Estimates, from a fitted model

Columns: ML-estimated average volume per atom [Å³]; ML-estimated Debye temperature θ_D [kelvins]; ML-estimated formation energy [eV/atom]
Ti₇K: 20.6 319 0.04
CuNaS: 17.22 323 -0.81
Tl₃SbO₄: 19.72 144 -1.10
PtLi₂Cl₄: 21.3 207 -1.45
Bi₃Mn: 28.0 122 -0.04
CdCr₃BaK₂O₁₂: 15.99 298 -2.07
H9Eu3SIMo2: 14.67 252 -0.71
AuPt: 15.83 209 0.03
Co₂P₂H₄O₉: 9.65 480 -1.77
FeCs₂SO₄F₃: 17.89 229 -2.26
Ir₂CoS₄: 16.61 324 -0.49
MnEu₆H₁₀N₂F₄: 12.88 295 -1.60
SnAsH₄C₅NO₃: 12.53 244 -0.40
AgYSe2: 24.8 215 -1.39
CuY2Sb2H6O12: 10.32 449 -1.89
RhFe₃C₆N₆: 14.84 364 0.16
Pt₃LaY: 20.7 212 -1.09
Sr3Lu2Zn5O11: 13.42 386 -2.66
orthorhombic ScO₂NCl₄ [Pnma, #62]: 22.9 193 -1.31
MnSc₂BaS₅: 21.6 312 -2.00
MgCuTm₄: 26.0 193 -0.18
SrSb₂F₁₂: 14.73 249 -2.77
In0.9Fe0.1H11C4O2N2: 9.43 298 -0.34
Ni₆Cu₄In₃S₁₁: 17.58 271 -0.52